# Predictions of a model fitted to DFT for real and hypothetical materials (not simulated directly)

Sr2AuSb2 in P-6m2
functional: ML-r2SCAN+rVV10
estimated band gap with SOC: 0.00 eV

Ca3TaN3Cl2 in No. 185
functional: ML-HSE06
estimated band gap with SOC: 3.64 eV

TlMg4Sb3O12 in No. 146
functional: ML-r²SCAN
estimated band gap with SOC: 2.91 eV

Mg5V4Ga2Pt2 in No. 87
functional: ML-r²SCAN
estimated band gap with SOC: 0.00 eV

BaPtV2O8 in No. 147
functional: ML-HSE06
estimated band gap with SOC: 3.51 eV

W3S2Se4 in No. 156
functional: ML-r2SCAN+rVV10
estimated band gap with SOC: 0.79 eV

Sr2(SO3)Br2 in Pccn
functional: ML-r2SCAN+rVV10
estimated band gap with SOC: 4.96 eV

Mn4InGa7S16 in No. 6
functional: ML-r²SCAN
estimated band gap with SOC: 1.16 eV

CaNpCl6 in No. 12
functional: ML-r2SCAN+rVV10
estimated band gap with SOC: 1.58 eV

C6H22BiS6N3Se in No. 2
functional: ML-r2SCAN+rVV10
estimated band gap with SOC: 2.20 eV

Ca2Al9Ga5Ni in No. 6
functional: ML-r²SCAN
estimated band gap with SOC: 0.00 eV

Ta10Nb15Al3Sn9 in No. 8
functional: ML-r²SCAN
estimated band gap with SOC: 0.00 eV

LiMgInCl6 in No. 163
functional: ML-HSE06
estimated band gap with SOC: 5.14 eV

ZnInSbPo in No. 160
functional: ML-r2SCAN+rVV10
estimated band gap with SOC: 0.00 eV

TaIn in Cmmm
functional: ML-r²SCAN
estimated band gap with SOC: 0.00 eV

Y4NiAg3 in No. 123
functional: ML-r²SCAN
estimated band gap with SOC: 0.00 eV

Bi3Sb5O12 in I-43m
functional: ML-r²SCAN
estimated band gap with SOC: 2.91 eV

PaHO2 in No. 160
functional: ML-HSE06
estimated band gap with SOC: 4.02 eV

AgSc5S8 in No. 216
functional: ML-GW (G0W0 from r2SCAN)
estimated band gap with SOC: 2.76 eV

SnEr2Te4 in No. 10
functional: ML-HSE06
remark: 4f levels left out
estimated band gap with SOC: 0.92 eV

TlFeSb2O6 in P-31c
functional: ML-r2SCAN+U
estimated band gap with SOC: 1.78 eV

BaMgSnO4 in No. 74
functional: ML-HSE06
estimated band gap with SOC: 3.94 eV

Mg4In2Ga in No. 71
functional: ML-r²SCAN
estimated band gap with SOC: 0.00 eV

Nb7As4 in No. 12
functional: ML-r²SCAN
estimated band gap with SOC: 0.00 eV